Surrogate-model predictions

## KMgF3(100) with a HfH2(101) overlayer
ML-estimated r²SCAN+rVV10 results
remark: this method failed a lab check: work of separation
work of separation: 0.61 J/m^2

## MoGe2(101) with a TiSi2(001) [Cmcm] overlayer
ML-estimated r²SCAN+rVV10 results
work of separation: 2.54 J/m^2

## CaO(100) with a SrMg2Bi2(0001) overlayer
ML-estimated r²SCAN+rVV10 results
work of separation: 0.8 J/m^2

## Ag2GeO3(001) with a cubic TaN(100) overlayer
ML-estimated r²SCAN+rVV10 results
remark: this method failed a lab check: work of separation
work of separation: 2.21 J/m^2

## TiN(001) on ZrSi(210) (FeB structure)
ML-estimated r²SCAN+rVV10 results
remark: this method has passed no lab check, and failed one on pairs that react
work of separation: 1.72 J/m^2

## TaN(10-11) [P-62m] with a LuS(100) overlayer
ML-estimated r²SCAN+rVV10 results
work of separation: 2.25 J/m^2

## Tl(0001)/Ta-terminated Ta2B(001) interface
ML-estimated r²SCAN+rVV10 results
remark: this method has passed no lab check, and failed one on pairs that react
work of separation: 2.09 J/m^2

## SrPd5(0001) with a Pt(100) overlayer
ML-estimated r²SCAN+rVV10 results
work of separation: 3.93 J/m^2

## CaSb2O6(10-12) with a CuMnAs(001) overlayer
ML-estimated r²SCAN+rVV10 results
remark: this method failed a lab check: work of separation
work of separation: 1.78 J/m^2

## NbP(001) with a Nb3S4(11-20) overlayer
ML-estimated r²SCAN+rVV10 results
work of separation: 2.51 J/m^2

## Lu2WO6(001) with a KAgO(110) overlayer
ML-estimated r²SCAN+rVV10 results
work of separation: 1.14 J/m^2

## CaSe(100) with a Hf2Si(001) overlayer
ML-estimated r²SCAN+rVV10 results
remark: this method failed a lab check: work of separation
work of separation: 1.24 J/m^2